ML estimates for known or invented materials (not first-principles results):

Crystal; Space group; Theory; K_0 [GPa]
BaY2Al3; P6_422, hexagonal; ML-DFT-r2SCAN; 48.6